# Predictions of a model fitted to DFT for materials that may not exist (not simulated directly)

We ran ML-r2SCAN meta-GGA on weberite-type Y3TaO7 [No. 20] (300 K) and found that its median free path ℓ of the phonons that carry heat is 18.8 nm.
When Sc2TeSeS [No. 44] (300 K) is calculated with ML-r²SCAN+rVV10, the median free path ℓ of the phonons that carry heat is 32.9 nm.
We ran ML-r²SCAN+rVV10 on Sr(ClO2)2 (strontium chlorite) [No. 68] (300 K) and found that its median free path ℓ of the phonons that carry heat is 14.3 nm.
When Na3GaFe3SiSe7 [No. 11] (300 K) is calculated with ML-r2SCAN meta-GGA, the median free path ℓ of the phonons that carry heat is 7.6 nm.
We ran ML-r²SCAN+rVV10 on PbInBr3 [P-6c2] (at 300 K) and found that its median free path ℓ of the phonons that carry heat is 6.2 nm.
We ran ML-r2SCAN meta-GGA on Na3CuTa4O12 [P-4m2] (at 300 K) and found that its median free path ℓ of the phonons that carry heat is 5.1 nm.
When TlLaTe4 [P4/nbm] (at 300 K) is calculated with ML-r²SCAN+rVV10, the median free path ℓ of the phonons that carry heat is 8.1 nm.
When Mn6Ge5Se12S2 [No. 15] (300 K) is calculated with ML-r2SCAN meta-GGA, the median free path ℓ of the phonons that carry heat is 15.1 nm.
When Rb4Sr3Np4Ru3O29 [No. 160] (300 K) is calculated with ML-r2SCAN meta-GGA, the median free path ℓ of the phonons that carry heat is 11.2 nm.
We ran ML-r²SCAN+U on Y6Hf5In4O25 [No. 15] (300 K) and found that its median free path ℓ of the phonons that carry heat is 30.6 nm.
When Cu3SiAsAu2S5 [No. 26] (300 K) is calculated with ML-r2SCAN meta-GGA, the median free path ℓ of the phonons that carry heat is 40 nm.
When Rb4BaCaZnSb8 [No. 160] (300 K) is calculated with ML-r²SCAN+rVV10, the median free path ℓ of the phonons that carry heat is 13.8 nm.
We ran ML-r2SCAN meta-GGA on Ga7RhGeS8 [No. 37] (300 K) and found that its median free path ℓ of the phonons that carry heat is 129 nm.
We ran ML-r2SCAN meta-GGA on LiScGe2O6 [No. 15] (300 K) and found that its median free path ℓ of the phonons that carry heat is 24.0 nm.
We ran ML-r²SCAN+rVV10 on BaGa2Te4 [No. 125] (300 K) and found that its median free path ℓ of the phonons that carry heat is 32.3 nm.
We ran ML-r²SCAN+rVV10 on Tl2Ge4BiSbTe12 [No. 1] (300 K) and found that its median free path ℓ of the phonons that carry heat is 7.4 nm.
We ran ML-r2SCAN meta-GGA on YTl(PO4)2 [No. 119] (300 K) and found that its median free path ℓ of the phonons that carry heat is 28.0 nm.
We ran ML-r²SCAN+U+rVV10 on PtCr2O8 [No. 147] (300 K) and found that its median free path ℓ of the phonons that carry heat is 24.0 nm.
When TaW17TcS35 [No. 8] (300 K) is calculated with ML-r²SCAN+rVV10, the median free path ℓ of the phonons that carry heat is 227 nm.
We ran ML-r²SCAN+rVV10 on Zn2Ti2SbP3 [C2] (at 300 K) and found that its median free path ℓ of the phonons that carry heat is 125 nm.
When La2NiSnO6 [No. 160] (300 K) is calculated with ML-r2SCAN meta-GGA, the median free path ℓ of the phonons that carry heat is 30.7 nm.
When ordered Sr0.5Ca2.5BBrO4 [No. 2] (300 K) is calculated with ML-r2SCAN meta-GGA, the median free path ℓ of the phonons that carry heat is 10.1 nm.
We ran ML-r2SCAN meta-GGA on BiSbSeS2 [No. 62] (300 K) and found that its median free path ℓ of the phonons that carry heat is 15.4 nm.
When BaEuP2O7 [Immm] (at 300 K) is calculated with ML-r2SCAN meta-GGA, the median free path ℓ of the phonons that carry heat is 13.9 nm.